A fitted model's guesses for known or invented materials (not first-principles results)

* Ag6TiF12 in R-3: ML-r2SCAN meta-GGA density of electronic states at εF 0.413 per eV per atom
* tetragonal Zr3Te(100)/tetragonal MgF2(110): ML-r²SCAN+rVV10 interfacial dipole shift -0.18 eV
* BaZrO3 in Pm-3m, No. 221, O self-interstitial (O_i): ML-HSE06 hybrid DFT (remark: further charges may be stable) donor level (0/1+) below Ec 4.12 eV
* Gd2AlPt2 in P4/mbm, No. 127: ML-r2SCAN meta-GGA min(E_non-FM) − EFM -6 meV per magnetic atom
* BaZnMoF7 in P2_1, No. 4: ML-r²SCAN+U shifted to the HSE06 gap direct-transition absorption onset at α = 1 × 10⁴ cm⁻¹ 5.55 eV
* Ba3ScGa2O9 in Fm-3m, No. 225: ML-r2SCAN meta-GGA density 6.12 g cm⁻³
* Li2TlBiBr6 in Pm, No. 6: ML-r²SCAN+rVV10 shifted to the HSE06 gap birefringence value (Δn) at λ = 589 nm 0.048
* Sr7TaC2N9 in P2_1/m, No. 11: ML-r²SCAN shifted to the HSE06 gap refractive index at 589 nm 2.24
* ZrCo4Zn in F-43m, No. 216: ML-r2SCAN meta-GGA imaginary part of the relative permittivity at 633 nm 23.0
* Ga3NiAl4 in P4/mmm: ML-r2SCAN meta-GGA normalized volume derivative of the magnetic moment, (V/M)(dM/dV) 2.61
* Sc2CdB3 in P-3m1, (10-13) surface: ML-r2SCAN meta-GGA azimuthally averaged tensile surface stress 1.43 N/m
* Zr3ON in R-3: ML-r2SCAN meta-GGA average sound velocity 4.43 km/s